Provenance: each value below was estimated by a machine-learned model emulating the named method, and none was calculated or measured. Some random noise has been added.

This section concerns the Li interstitial added to a single Te2V defect in Ge, whose sequential binding energy (energy with which the preformed neutral cluster holds one further neutral interstitial) in ML-estimated HSE06 is 1.3 eV.
We report the ML-estimated HSE06 trap binding energy (last interstitial only, all species neutral, positive if trapped) for a vacancy whose nearest neighbours include two Ga in Ge (Fd-3m) with interstitial Nb attached as 2.4 eV.
Going by ML-estimated HSE06, the neutral-state binding energy for the Al interstitial in the first coordination shell of Se on a host lattice site in Ge (Fd-3m) should be about 2.11 eV.
In the ML-estimated r2SCAN description of Bi occupying one Si site at the junction of GdSi and SiGe(001) (remark: an idealized interface), the dopant segregation energy is about -2.7 eV.
The ML-estimated HSE06 number for the defect binding energy (pair and separate parts all uncharged, positive means bound) of Mg on the Si sublattice directly beside As on the Ge sublattice in SiGe (F-43m) is about 1.9 eV.
The short answer is that the ML-estimated r2SCAN+rVV10 work of separation after relaxation for an overlayer of W(110) on andalusite-type Al2SiO5(001) with 2/3 ML of S at the buried interface (remark: this method failed a lab check: a work of adhesion's change between two substrates) is 0.61 J/m2.
Modelling Co(0001) on ScPO4(100) (zircon structure) with 6.6 atoms/nm² of O trapped beneath the film (remark: not checked against measurements) with ML-estimated r2SCAN, one finds that the relaxed film-substrate work of separation is 0.0 J/m2.
If ML-estimated r2SCAN is used for a single Al interstitial at the Si(110) face beneath a layer of TiN (rock salt) (remark: an idealized interface), the resulting interfacial segregation energy is -3.05 eV.
For an interface between TiCu2Al and Ge(111) containing a single Zn interstitial (remark: an idealized interface), the ML-estimated r2SCAN bulk-to-interface transfer energy (dopant energy at the best interface site minus that in the semiconductor) is -1.9 eV.
Q: What is the ML-estimated r2SCAN+rVV10 interfacial work of separation (both surfaces relaxed, impurity retained by the one that binds it more strongly) for an interface holding 4.5e14 N atoms per square centimetre between W(110) and V2C(111) (ζ-Fe2N structure) (remark: this method has passed no lab check, and failed one on pairs that react)? A: 4.06 J/m².
The ML-estimated r2SCAN data give the best-site segregation energy for Sb occupying one Si site at the interface of amorphous Dy0.6Hf0.4O1.7 on SiGe3(001) (remark: an idealized interface; a learned potential made the glass) as -1.03 eV.
When a complex of substitutional Cd on the Ge site and Ta occupying one Si site at nearest-neighbour separation in SiGe, ordered as zinc blende (the real alloy is random) is treated with ML-estimated HSE06, the binding energy (energy released when two neutral defects form a neutral pair) is 1.3 eV.
If you need the defect binding energy (pair and separate parts all uncharged, positive means bound) for a defect pair in zinc-blende ZnSe with the Ru_Zn substitutional defect next to the Te-on-Se substitution, ML-estimated HSE06 gives 0.4 eV.
With the ML-estimated r2SCAN functional, the dopant segregation energy (positive if the dopant prefers the semiconductor interior to every interface site) for an interstitial Zr atom in the interfacial region of IrSn2 (relaxed from COD 9009019)/Ge(110) (remark: an idealized interface) works out to -2.39 eV.
